Surrogate-model predictions

crystal & theory & remark & work of separation W$_{sep}$ [J/m^2] \\
\hline
P213 CoSi(100) on I4/mmm Gd2BiO2(001) & ML-r²SCAN+rVV10 & - & 2.45 \\
α-MoGe$_2$(001)/cubic V$_3$Sn(111) interface & ML-r²SCAN+rVV10 & - & 4.26 \\
NaTl-type LiGa(100)/cubic Ge(110) interface & ML-r²SCAN+rVV10 & this method failed a lab check: work of separation & 1.68 \\
orthorhombic Pd$_2$B(010)/cubic K$_2$O(110) interface & ML-r²SCAN+rVV10 & this method failed a lab check: work of separation & 1.62 \\
trigonal PtSe$_2$(0001)/scheelite CaWO$_4$(112) interface & ML-r²SCAN+rVV10 & this method failed a lab check: work of separation & 0.3 \\
fcc Pt(100)/rhombohedral Sb(0001) interface & ML-r²SCAN+rVV10 & - & 2.56 \\
orthorhombic V$_3$B$_4$(110)/tetragonal InGaP$_2$(100) [zincblende (110)] interface & ML-r²SCAN+rVV10 & this method failed a lab check: work of separation & 1.95 \\
pyrochlore Bi$_2$Ir$_2$O$_7$(110)/B1 KI(110) interface & ML-r²SCAN+rVV10 & this method failed a lab check: work of separation & 0.7 \\
tetragonal Ta$_5$Ge$_3$(110)/vacancy-ordered double perovskite Cs$_2$ZrCl$_6$(110) interface & ML-r²SCAN+rVV10 & this method failed a lab check: work of separation & 0.59 \\
P4132 Mo3Al2C(100) on Pnma TiB(001) & ML-r²SCAN+rVV10 & - & 5.09 \\
orthorhombic V$_3$B$_4$(110)/orthorhombic NbB(001) interface & ML-r²SCAN+rVV10 & - & 4.11 \\
P63/mmc La(0001) on Cmcm Al2TiO5(011) & ML-r²SCAN+rVV10 & this method failed a lab check: work of separation & 1.29 \\
orthorhombic Sr$_2$Ge(100)/hexagonal BeO(0001)A interface & ML-r²SCAN+rVV10 & - & 1.3 \\
hexagonal Tc(10$\bar{1}$0)/cubic Mo$_3$Ge(111) interface & ML-r²SCAN+rVV10 & - & 4.79 \\
tetragonal ZrS(001)/trirutile MgSb$_2$O$_6$(001) interface & ML-r²SCAN+rVV10 & this method failed a lab check: work of separation & 3.41 \\
rutile RuO$_2$(101)/anti-PbCl2-type Cs$_2$S(101) interface & ML-r²SCAN+rVV10 & this method failed a lab check: work of separation & 0.58 \\